# Output of a DFT surrogate for real and hypothetical materials

When AlTaO4 (#13) (at T = 300 K) is calculated with ML-r²SCAN+U, the % of heat-carrying phonon scattering from 4ph processes is 2.89.
When Sr8Zn(BO3)6 (R-3) is calculated with ML-r²SCAN shifted to the HSE06 gap, the long-wavelength refractive index is 1.70.